Estimates for ideal, clean interfaces

According to surrogate r2SCAN+rVV10, LaRu$_2$(111) with a HoRh(111) overlayer has a work of separation W$_{sep}$ of 3.12 J m⁻².